Approximate values: calculated results with some random noise added.

When a complex of interstitial oxygen and a substitutional zirconium impurity at the hafnium site (O(i)–Zr(Hf)) in hafnium oxide (HfO2) (Pca21, No. 29) is treated with approximate HSE, the metastable E_CBM - E(0/-1) is about 3.1 eV.
With exchange and correlation described by approximate HSE, the E_bind for neutral pair from neutral constituents (isolated defects minus complex) for a vacancy of Te next to a vacancy of Te in ZnTe (F-43m) (remark: v_Te–v_Te can rearrange into a lower defect; v_Te can rearrange into a lower defect) is 0.58 eV.
[approximate r²SCAN+rVV10 with HSE06 band edges] The barrier height for holes going from BaS to Ag2GeO3 for a cubic BaS(100)/orthorhombic Ag2GeO3(001) junction is about 0.04 eV.
In approximate HSE, the interface segregation energy with respect to a bulk-like site in InP associated with Be incorporated on Ga or In sites at the In0.5Ga0.5As/InP(001) heterojunction interface (1.43×10¹⁴ cm⁻²) is about -0.37 eV.
In the case of cubic Y2Ti2O7(110) covered by CrB-type NiB(110) (remark: this method failed a lab check: a barrier's change between two metals on one substrate), the electron injection barrier from approximate r²SCAN+rVV10 with HSE06 band edges is about 0.79 eV.
The approximate r²SCAN value of the E(d = 4.71 Å) − E(nearest pair) for q = +1 (lowest found) for a complex of a substitutional silicon atom and a substitutional arsenic atom (Si(Ge)–As(Ge)) in germanium-I is -0.04 eV.
System: a film of Ru on ZnS(001) (remark: this method failed a lab check: a barrier's change between two contacts on one III–V crystal; this method failed a lab check: a barrier's change between two nitrides or other such compounds on Si or Ge); functional: approximate r²SCAN with HSE06 band edges; hole injection barrier: 2.05 eV.
Approximate HSE predicts the barrier height for holes going from In0.5Al0.5As to InP for the interface of In0.5Al0.5As on InP(001) to be about 0.2 eV.
The table lists the approximate r²SCAN+rVV10 with HSE06 band edges electron injection barrier for trigonal BaMg2Bi2(0001) covered by tetragonal TiAl(101) (remark: this method failed a lab check: a barrier's change between two metals on one substrate) as about 0.11 eV.
We consider La on Sr's site next to a vacancy of Ti in tetragonal SrTiO3 (I4/mcm) (remark: sensitive to the host's soft mode; the perfect host can distort, which the reference lacks; the host may rearrange around La_Sr–v_Ti(0); La_Sr–v_Ti can rearrange into a lower defect; the host may rearrange around v_Ti(0); v_Ti can rearrange into a lower defect), for which the approximate HSE E_bind for neutral pair from neutral constituents (isolated defects minus complex) is about 1.50 eV.
The approximate HSE metastable E_CBM - E(-1/-2) for a complex of a substitutional carbon impurity at the oxygen site and a substitutional carbon impurity at the oxygen site (C(O)–C(O)) in ordered Hf0.5Zr0.5O2 (Pc, No. 7, alloy in an ordered configuration) (remark: a level of C_O–C_O may be missing) is 1.39 eV.
For Ge in Cu at 750 K, approximate r²SCAN gives the grain-boundary segregation free energy ΔG_seg as -0.30 eV.
For monolayer Mg(OH)2 stacked on monolayer ZrSSe (remark: unreliable, as it has next to no gap; this method failed a lab check: barrier for holes), the barrier height for holes going from ZrSSe to Mg(OH)2 at the approximate r²SCAN+rVV10 with HSE06 band edges level of theory is -0.07 eV.
With exchange and correlation described by approximate r²SCAN+rVV10, the work of interfacial separation per unit area for the CuAl2-type Ta2Si(101)–Ta(110) interface is 4.79 J m⁻².
The approximate HSE functional places the metastable E(+1/0) - E_VBM for a complex of a substitutional carbon impurity at the oxygen site and a substitutional carbon impurity at the oxygen site (C(O)–C(O)) in α-quartz silica (P3221, No. 154) at 1.96 eV.
In approximate HSE, the E(+2/0) - E_VBM associated with a complex of a nitrogen vacancy defect and antisite oxygen on the nitrogen sublattice (Vac(N)–O(N)) in sinoite (disilicon dinitride oxide) is about 1.54 eV.
